Properties predicted by machine learning for materials that may not exist (not calculations)

compound & method & remark & valence offset (film less substrate) [eV] \\
\hline
rock-salt KF(100)/orthorhombic Sr₂SnS₄(100) interface & ML-r2SCAN+rVV10 with HSE06 band edges & - & -2.95 \\
tetragonal ZnSnP₂(110)/orthorhombic Sb₂Se₃(100) interface & ML-r2SCAN+rVV10 with HSE06 band edges & - & 0.39 \\
cubic CdS(100)/orthorhombic Al₂TiO₅(010) interface & ML-r2SCAN+rVV10 with HSE06 band edges & - & 2.46 \\
F-43m ZnTe(100) on 4H SiC(11-20) & ML-r2SCAN+rVV10 with HSE06 band edges & - & 0.68 \\
rock-salt LiF(100)/cubic PbTe(100) interface, fit 2 & ML-r2SCAN+rVV10 with HSE06 band edges & - & -4.98 \\
cubic Li₂Te(110)/orthorhombic Bi₂TeO₅(100) interface & ML-r2SCAN+rVV10 with HSE06 band edges & - & 1.89 \\
C2/m Al2O3(100) on I4/mmm Sr4P2O(110) & ML-r2SCAN+rVV10 with HSE06 band edges & - & -4.46 \\
tetragonal AlInAs₂(100) [zincblende (110)]/cubic SiC₂N₄(110) interface & ML-r2SCAN+rVV10 with HSE06 band edges & - & 2.03 \\
TiO₂(110) [P4₂/mnm]/cubic BaZrO₃(110) interface, fit 2 & ML-r2SCAN+rVV10 with HSE06 band edges & - & 0.22 \\
rhombohedral InF₃(0001)/cubic SrF₂(110) interface & ML-r2SCAN+rVV10 with HSE06 band edges & - & -1.40 \\
ε-ZnO₂H₂(001)/monoclinic YTaO₄(010) interface & ML-r2SCAN+rVV10 with HSE06 band edges & - & 0.12 \\
Fd-3m Y2Ti2O7(100) on P-3m1 Pr2O3(0001) & ML-r2SCAN+rVV10 with HSE06 band edges & 4f levels left out & -0.65 \\
orthorhombic Sb₂Se₃(101)/rhombohedral Ga₇Te₁₀(01-12) interface & ML-r2SCAN+rVV10 with HSE06 band edges & - & -0.61 \\
orthorhombic Si₂N₂O(110)/fluorite CaF₂(111) interface & ML-r2SCAN+rVV10 with HSE06 band edges & - & 3.55 \\
P42/mnm GeO2(110) on P2/c InNbO4(110) & ML-r2SCAN+rVV10 with HSE06 band edges & - & 0.01 \\
cubic Mg₂Ge(111)/rhombohedral CdCN₂(01-12) interface, fit 2 & ML-r2SCAN+rVV10 with HSE06 band edges & - & 2.16 \\
monoclinic SrBi₂O₄(100)/tetragonal CdZnTe₂(100) [zincblende (110)] interface & ML-r2SCAN+rVV10 with HSE06 band edges & - & -1.39 \\
orthorhombic Ag₂SO₄(001)/orthorhombic Bi₂TeO₅(100) interface & ML-r2SCAN+rVV10 with HSE06 band edges & - & 0.04 \\
I-4 ZnAl2Se4(100) on I4/mmm Ba2HfS4(001) & ML-r2SCAN+rVV10 with HSE06 band edges & - & -1.93 \\
I4/mmm Ba2ZrO4(001) on Fm-3m PbSe(100) & ML-r2SCAN+rVV10 with HSE06 band edges & - & -2.19 \\
rhombohedral RbLaS₂(0001)/cubic BeSe(100) interface & ML-r2SCAN+rVV10 with HSE06 band edges & - & 2.31 \\
orthorhombic YF₃(101)/cubic Si(100) interface & ML-r2SCAN+rVV10 with HSE06 band edges & - & -6.69 \\
Fm-3m Rb2O(110) on F-43m VFeSb(110) & ML-r2SCAN+rVV10 with HSE06 band edges & - & -1.51 \\
sulvanite-type Cu₃VSe₄(110)/tetragonal SnO₂(101) interface, fit 3 & ML-r2SCAN+rVV10 with HSE06 band edges & - & 2.48 \\